Output of a DFT surrogate (not simulated directly):

Within ML-r2SCAN, La2N2Se (space group C2/c, no. 15) is found to have an electronic permittivity of 9.0.